Machine-learning estimates, not calculations

Calculations on yttrium incorporated on the indium sublattice complexed with aluminum incorporated on the zinc sublattice in IGZO (P2/m) (ordered alloy phase) with estimated HSE06 hybrid DFT yield a binding energy (positive if they attract) (Fermi level at the valence band's top) of 0.02 eV.
With ML-estimated HSE06 hybrid DFT, we obtain for a lithium interstitial defect complexed with gallium incorporated on the nitrogen sublattice in wurtzite aluminum nitride (P63mc) (remark: shallow levels aren't counted) a transition level above valence band (+1/0) of 2.97 eV.
With surrogate HSE06 hybrid DFT, we obtain for strontium incorporated on the hafnium sublattice complexed with arsenic incorporated on the hafnium sublattice in polar orthorhombic hafnia (Pca21) a binding energy (positive if they attract) (Fermi level at the host's own trapped hole's level) of 0.29 eV.
With estimated HSE06 hybrid DFT, we obtain for a chlorine interstitial defect complexed with nitrogen incorporated on the oxygen sublattice in tetragonal STO a binding energy (positive if they attract) (N_O(-1) + Cl_i(+1) → N_O–Cl_i(0)) of 0.44 eV.
With surrogate r2SCAN meta-GGA, we obtain for As migration by the vacancy mechanism in SiC (F-43m) (3C, on Si's site, paired with a vacancy of Si, charge +2) a migration barrier of 6.39 eV.
With ML-predicted HSE06 hybrid DFT, we obtain for an iron interstitial defect complexed with scandium incorporated on the silicon sublattice in zinc-blende SiGe (F-43m) (ordered alloy phase) a binding energy (positive if they attract) (Sc_Si(-1) + Fe_i(+1) → Sc_Si–Fe_i(0)) of 0.57 eV.
With ML-HSE06 hybrid DFT, we obtain for vacancy-assisted diffusion of substitutional rhenium on gallium sites in zinc-blende gallium arsenide (q = -3) a migration barrier of 2.31 eV.
With ML-HSE06 hybrid DFT, we obtain for a carbon interstitial defect complexed with zirconium incorporated on the indium sublattice in ZB indium phosphide (remark: shallow levels aren't counted) a transition level above valence band (+3/+2) of 0.14 eV.
With estimated HSE06 hybrid DFT, we obtain for Ba on Zr's site next to Ge on Zr's site in monoclinic ZrO2 (P21/c) (remark: shallow levels aren't counted) a transition level above valence band (+1/0) of 0.65 eV.
With ML-HSE06 hybrid DFT, we obtain for F on O's site next to Lu on Ge's site in rutile GeO2 (P42/mnm) (remark: shallow levels aren't counted) a transition level above valence band (+1/0) of 0.28 eV.
With ML-HSE06 hybrid DFT, we obtain for Te on N's site next to interstitial H in wurtzite GaN (P63mc) a binding energy (positive if they attract) (Fermi level at the conduction band's bottom) of 1.02 eV.
Calculations on Se_i diffusion in β-silicon nitride (q = +2) with estimated r2SCAN meta-GGA yield a migration barrier of 0.27 eV.